Estimated by a model fitted to DFT

## HfO2 (Pca21), Mo on Hf's site next to Y on Hf's site
estimated HSE06 results
binding energy (positive if they attract) (Mo_Hf(-4) + Y_Hf(-1) → Mo_Hf–Y_Hf(-5)): -0.39 eV

## theta-Al2O3 (C2/m), complex of the F interstitial and a Te-for-O substitution
ML-HSE06 results
binding energy (positive if they attract) (Te_O(+2) + F_i(+1) → Te_O–F_i(+3)): 2.79 eV

## Si, complex of the O interstitial and the Na interstitial
estimated HSE06 results
binding energy (positive if they attract) (Na_i(+1) + O_i(0) → Na_i–O_i(+1)): 0.35 eV

## 2H-WS2 (P63/mmc), interstitial Cr next to interstitial H
ML-predicted HSE06 results
binding energy (positive if they attract) (between neutral defects): 1.61 eV

## Ge, complex of a substitutional Ga impurity and a substitutional Cl impurity
ML-predicted HSE06 results
binding energy (positive if they attract) (Cl_Ge(+2) + Ga_Ge(-1) → Cl_Ge–Ga_Ge(+1)): 1.2 eV

## beta-Ga2O3 (C2/m), Zr on Ga's site next to interstitial Li
ML-estimated HSE06 results
binding energy (positive if they attract) (between neutral defects): -0.39 eV

## GaP, complex of a S-for-P substitution and a Mn-for-Ga substitution
ML-HSE06 results
binding energy (positive if they attract) (Fermi level at the conduction band's bottom): 1.29 eV

## α-SnO, complex of a vacancy on the O sublattice and a W-for-Sn substitution
surrogate HSE06 results
binding energy (positive if they attract) (W_Sn(+2) + v_O(0) → W_Sn–v_O(+2)): 0.25 eV

## 2H-MoS2 (P63/mmc), C on S's site next to interstitial vanadium (V, which isn't a vacancy)
ML-HSE06 results
binding energy (positive if they attract) (Fermi level at mid-gap): 2.08 eV

## GaN, complex of the Cr interstitial and a vacancy on the N sublattice
estimated HSE06 results
binding energy (positive if they attract) (between neutral defects): 2.5 eV

## 3C-SiC (F-43m), F on C's site next to interstitial Cu
estimated HSE06 results
binding energy (positive if they attract) (between neutral defects): 2.06 eV

## rutile GeO2 (P42/mnm), complex of a C-for-O substitution and an Al-for-Ge substitution
estimated HSE06 results
binding energy (positive if they attract) (Al_Ge(-1) + C_O(-2) → Al_Ge–C_O(-3)): -1.4 eV